ML-r2SCAN, quasi-harmonic to first order predicts that tetragonal LaMnRhGe2 (space group I-4m2) has a r2SCAN-calculated average linear thermal expansivity at T = 300 K of 11 10⁻⁶/K.

ML-r2SCAN predicts that monoclinic AlInS3 (space group Cc) has an α_V/3 at 300 K of 9 10⁻⁶/K.

ML-r2SCAN predicts that tetragonal Ti2GeN (space group P4/mmm) has an α_V/3 at 300 K of 9 10⁻⁶/K.

ML-r2SCAN predicts that orthorhombic KMg6ZrNbO11 (space group Pbcn) has an α_V/3 at 300 K of 11 10⁻⁶/K.

ML-r2SCAN, quasi-harmonic to first order gives cubic Mn6Au2C (space group Fm-3m) a r2SCAN-calculated average linear thermal expansivity at T = 300 K of 12 10⁻⁶/K.

ML-r2SCAN+rVV10 gives MgBe7Te8 (space group F-43m) an α_V/3 at 300 K of 8 10⁻⁶/K.

ML-r2SCAN, quasi-harmonic to first order gives tetragonal Ni3PtCd2 (space group I-4m2) a r2SCAN-calculated average linear thermal expansivity at T = 300 K of 14 10⁻⁶/K.

ML-r2SCAN, quasi-harmonic to first order gives Cu3NbTe2S2 (space group Cmm2) a r2SCAN-calculated average linear thermal expansivity at T = 300 K of 13 10⁻⁶/K.

ML-r2SCAN, quasi-harmonic to first order gives hexagonal Li3Tb3Ti4Co4 (space group P-6m2) a r2SCAN-calculated average linear thermal expansivity at T = 300 K of 12 10⁻⁶/K.

ML-r2SCAN, quasi-harmonic to first order predicts that LiCr4N5 (space group C2/m) has a r2SCAN-calculated average linear thermal expansivity at T = 300 K of 8 10⁻⁶/K.

ML-r2SCAN, quasi-harmonic to first order predicts that La4HfN5 (space group R-3m) has a r2SCAN-calculated average linear thermal expansivity at T = 300 K of 10 10⁻⁶/K.

ML-r2SCAN, quasi-harmonic to first order gives orthorhombic HfZr2O6 (space group Pca21) a r2SCAN-calculated average linear thermal expansivity at T = 300 K of 7 10⁻⁶/K.

ML-r2SCAN, quasi-harmonic to first order predicts that Y2Bi4O8Te (space group I4/mmm) has a r2SCAN-calculated average linear thermal expansivity at T = 300 K of 12 10⁻⁶/K.

ML-r2SCAN, quasi-harmonic to first order predicts that Rb2CaO2 (space group I-42d) has a r2SCAN-calculated average linear thermal expansivity at T = 300 K of 19 10⁻⁶/K.

ML-r2SCAN, quasi-harmonic to first order predicts that rhombohedral LuAlTeO6 (space group R3) has a r2SCAN-calculated average linear thermal expansivity at T = 300 K of 5 10⁻⁶/K.

ML-r2SCAN, quasi-harmonic to first order predicts that tetragonal ordered W0.5Mo0.5Zn2 (space group P4/mmm) has a r2SCAN-calculated average linear thermal expansivity at T = 300 K of 12 10⁻⁶/K.